Surrogate-model predictions

With estimated HSE06, we obtain for a titanium atom occupying a lanthanum site next to an extra, interstitial nitrogen atom in hexagonal La2O3 (P-3m1) (remark: shallow levels aren't counted) a location of ε(-1/-2) above the valence band edge of 4.58 eV.